{"compound": "Ge₁₁H₆ClN₄O₃Re", "space_group": "P1̄, #2", "method": "ML-r2SCAN+rVV10", "energy separation to the next conduction band [eV]": 0.13}